{"formula": "Os3Pt/a-ZrO2", "xc": "ML-r2SCAN", "remark": "a learned potential made the glass", "unrelaxed work of separation [J/m²]": 2.03}
{"formula": "amorphous Ge0.7Zr0.3O2 on monolayer WS2", "xc": "ML-r2SCAN with hybrid band edges", "remark": "a learned potential made the glass; this method failed a lab check", "ΔEc (Ge0.7Zr0.3O2 relative to WS2) [eV]": 0.75}
{"formula": "(011) Na5TiAs3 surface", "sg": "P21/c", "xc": "ML-r2SCAN", "specific surface energy [J/m²]": 0.42}
{"formula": "AlGaAs2(001) [P-4m2] [zincblende (100)] with a BiOCl(001) [P4/nmm] overlayer", "xc": "ML-r2SCAN+rVV10 with HSE06 band edges", "ΔEv (BiOCl relative to AlGaAs2) [eV]": -3.43}
{"formula": "La2CoPtO6", "sg": "P1", "xc": "ML-r2SCAN+U", "average electron effective mass [m_e]": 2.29}
{"formula": "Rb2ZrBr4Cl2", "sg": "I4/mmm", "xc": "ML-r2SCAN+rVV10", "average electron effective mass [m_e]": 1.79}
{"formula": "Ni2ScNbO6", "sg": "P4/nmm", "case": "(001) surface", "xc": "ML-r2SCAN", "specific surface energy [J/m²]": 1.03}
{"formula": "Al", "sg": "R-3m", "case": "Si in dilute solid solution", "xc": "ML-r2SCAN+rVV10", "enthalpy of solution from the pure element [eV]": 0.70}
{"formula": "In0.3125Ga0.6875As0.75P0.25/Hg0.3125Zn0.375Mg0.3125S0.6875Se0.3125 heterostructure on GaAs(001)", "xc": "ML-HSE06+SOC", "remark": "this method failed a lab check", "ΔEv (In0.3125Ga0.6875As0.75P0.25 relative to Hg0.3125Zn0.375Mg0.3125S0.6875Se0.3125) [eV]": 1.13}
{"formula": "ordered Ga0.8Al0.2Sb", "sg": "R3m", "case": "Si_Al, in the growth environment that most promotes this defect", "xc": "ML-r2SCAN+rVV10 with HSE06 band edges", "remark": "further charges may be stable", "formation energy ΔEf with the Fermi level at the center of the bandgap [eV]": 0.77}
{"formula": "Mn3BiPO8", "sg": "Cmmm", "xc": "ML-r2SCAN+U and HSE06", "total (electronic + ionic) dielectric constant": 19.0}
{"formula": "NaMn3V2Fe10O19", "sg": "P21", "case": "at 300 K", "xc": "ML-r2SCAN+U", "monoisotopic lattice thermal conductivity [W/(m·K)]": 4.8}
{"formula": "CdZnTe2(110)/Rh2Sn interface", "xc": "ML-r2SCAN with HSE06 band edges", "remark": "this method failed a lab check", "n-type Schottky barrier [eV]": 0.67}
{"formula": "Ra2V2O7", "sg": "P-1", "case": "neutral Ra vacancy, Ra-rich", "xc": "ML-r2SCAN", "E_form [eV]": 10.48}
{"formula": "(111) Sc7Co6Cu2Sb surface", "sg": "P4/mmm", "xc": "ML-r2SCAN", "vacuum work function [eV]": 3.60}
{"formula": "β-Ga0.5Al1.5O3/β-AlGa0.75In0.25O3 heterostructure on β-Ga2O3(−201)", "xc": "an ML model of a dielectric-dependent hybrid+SOC", "remark": "this method failed a lab check", "ΔEv (β-Al1.5Ga0.5O3 relative to β-AlIn0.25Ga0.75O3) [eV]": -0.32}
{"formula": "ordered Sr0.5Ca0.5S", "sg": "P-1", "xc": "ML-r2SCAN+rVV10", "ΔHf [eV/atom]": -2.46}
{"formula": "InAs(001)/Ni3Ga interface", "xc": "ML-r2SCAN with HSE06 band edges", "remark": "this method failed a lab check", "n-type Schottky barrier [eV]": -0.32}
{"formula": "RhPd2Tc3", "sg": "P-3m1", "xc": "ML-r2SCAN", "rigidity modulus [GPa]": 112}
{"formula": "Ga0.09Si0.08Sb0.06Se0.77 glass", "xc": "ML-r2SCAN+D3", "remark": "a learned potential made the glass", "formation energy [eV/atom]": -0.20}
{"formula": "amorphous Ti54W40S6 oxide", "xc": "ML-r2SCAN", "remark": "a learned potential made the glass", "static relative permittivity εr": 17.0}
{"formula": "BaSrRhGe", "sg": "R3m", "xc": "ML-r2SCAN+rVV10", "ΔHf [eV/atom]": -0.53}
{"formula": "(100) LaNbO4 surface", "sg": "P21/c", "xc": "ML-r2SCAN", "IP [eV]": 6.48}
{"formula": "Ca3Pd2Sb2", "sg": "Pbcm", "xc": "ML-r2SCAN", "ΔHf [eV/atom]": -1.04}